A fitted model's guesses (not simulated directly)

monoclinic FeSbS in P2₁/c, #14, substitutional Se on the S site, defect formation energy minimized over growth conditions; ML-r2SCAN with HSE06 band edges (remark: further charges may be stable); energy of defect formation with the Fermi level at the gap centre: 0.15 eV
orthorhombic ThZn(001) surface in Cmcm, #63; ML-r²SCAN; work function φ: 3.41 eV